Surrogate-model predictions

{"compound": "monoclinic ZrO2", "space_group": "P21/c", "system": "Ti on Zr's site next to Zn on Zr's site", "method": "surrogate HSE06", "remark": "shallow levels aren't counted", "transition level ε(3-/2-) measured from the VBM [eV]": 4.2}